# Learned estimates of DFT results

| Crystal | Method | Remark | Conduction band step from the first layer to the second layer [eV] |
|---|---|---|---|
| CaTi0.75Zr0.25O3/Sr0.5Ba0.5ZrO3 heterostructure, strained to LaScO3 (001) | an ML model of a dielectric-dependent hybrid with spin–orbit coupling | this method failed a lab check | 1.23 |
| KSb0.75Ta0.25O3/Ba0.5Pb0.5Zr0.75Ge0.25O3 heterostructure, strained to SrTiO3 (001) | an ML model of a dielectric-dependent hybrid with spin–orbit coupling | this method failed a lab check | 2.22 |
| β-AlGa0.75In0.25O3/β-In0.5Al1.5O3 heterostructure, strained to β-Al0.75In0.25GaO3 (001) | an ML model of a dielectric-dependent hybrid with spin–orbit coupling | this method failed a lab check | 0.26 |
| BaTiO3/LaScO3 heterostructure, strained to GdScO3 (001) | an ML model of a dielectric-dependent hybrid with spin–orbit coupling | this method failed a lab check | 2.79 |
| BaSnO3/La0.5Bi0.5InO3 on BaZrO3(001) | an ML model of a dielectric-dependent hybrid with spin–orbit coupling | this method failed a lab check | 2.14 |
| PbZr0.25Sn0.75O3/LaInO3 on SrTiO3(001) | an ML model of a dielectric-dependent hybrid with spin–orbit coupling | this method failed a lab check | 1.22 |
| β-In0.5Al1.5O3/β-Ga1.5Al0.5O3 heterostructure, strained to β-Ga2O3 (−201) | an ML model of a dielectric-dependent hybrid with spin–orbit coupling | this method failed a lab check | -0.66 |
| β-AlSc0.75In0.25O3/β-Ga2O3 heterostructure, strained to β-Al0.5In0.25Ga1.25O3 (−201) | an ML model of a dielectric-dependent hybrid with spin–orbit coupling | this method failed a lab check | -1.43 |
| BaGe0.5Sn0.5O3/PbTiO3 heterostructure, strained to Sr0.5Pb0.5Hf0.5Sn0.5O3 (001) | an ML model of a dielectric-dependent hybrid with spin–orbit coupling | this method failed a lab check | 1.60 |
| PbSnO3/AgSbO3 on Ba0.5Sr0.5Zr0.75Sn0.25O3(001) | an ML model of a dielectric-dependent hybrid with spin–orbit coupling | this method failed a lab check | -1.88 |
| β-Al1.25In0.25Ga0.5O3/β-Ga0.5Al1.5O3 heterostructure, strained to β-Ga2O3 (−201) | an ML model of a dielectric-dependent hybrid with spin–orbit coupling | this method failed a lab check | 0.41 |
| β-Al0.5In0.5GaO3/β-Al0.75Ga1.25O3 on β-In0.5Ga1.5O3(010) | an ML model of a dielectric-dependent hybrid with spin–orbit coupling | this method failed a lab check | 0.65 |
| β-Ga1.5Al0.5O3/β-Ga0.75Al1.25O3 heterostructure, strained to β-Ga2O3 (001) | an ML model of a dielectric-dependent hybrid with spin–orbit coupling | this method failed a lab check | 0.72 |
| β-Sc0.5Al1.5O3/β-Ga0.5Al1.5O3 heterostructure, strained to β-Al1.25In0.25Ga0.5O3 (010) | an ML model of a dielectric-dependent hybrid with spin–orbit coupling | this method failed a lab check | -0.29 |
| KTaO3/PbSn0.5Hf0.5O3 heterostructure, strained to BaSn0.75Ge0.25O3 (001) | an ML model of a dielectric-dependent hybrid with spin–orbit coupling | this method failed a lab check | 0.46 |
| β-Ga1.5In0.5O3/β-Al0.25In0.25Ga1.5O3 heterostructure, strained to β-AlIn0.5Ga0.5O3 (001) | an ML model of a dielectric-dependent hybrid with spin–orbit coupling | this method failed a lab check | 0.31 |
| BaTiO3/PbTiO3 heterostructure, strained to Ba0.5Ca0.5HfO3 (001) | an ML model of a dielectric-dependent hybrid with spin–orbit coupling | this method failed a lab check | 0.04 |
| β-Ga1.5In0.5O3/β-AlGa0.75In0.25O3 heterostructure, strained to β-Al1.25In0.5Ga0.25O3 (−201) | an ML model of a dielectric-dependent hybrid with spin–orbit coupling | this method failed a lab check | 0.73 |
| LaSc0.75Al0.25O3/SrTiO3 heterostructure, strained to KTaO3 (001) | an ML model of a dielectric-dependent hybrid with spin–orbit coupling | this method failed a lab check | -2.63 |
| β-Al0.5Ga1.5O3/β-Al1.25In0.5Ga0.25O3 on β-Al0.5In0.25Ga1.25O3(010) | an ML model of a dielectric-dependent hybrid with spin–orbit coupling | this method failed a lab check | -0.05 |
| LaScO3/LaAl0.5In0.5O3 on SrSnO3(001) | an ML model of a dielectric-dependent hybrid with spin–orbit coupling | this method failed a lab check | -0.03 |
| YInO3/Pb0.5Sr0.5ZrO3 heterostructure, strained to La0.5Y0.5Ga0.75In0.25O3 (001) | an ML model of a dielectric-dependent hybrid with spin–orbit coupling | this method failed a lab check | -0.25 |
| KNb0.75Ta0.25O3/CaSnO3 heterostructure, strained to SrTiO3 (001) | an ML model of a dielectric-dependent hybrid with spin–orbit coupling | this method failed a lab check | 1.44 |
| β-Al0.75In0.5Ga0.75O3/β-Ga2O3 heterostructure, strained to β-Al0.25Ga1.75O3 (010) | an ML model of a dielectric-dependent hybrid with spin–orbit coupling | this method failed a lab check | 0.07 |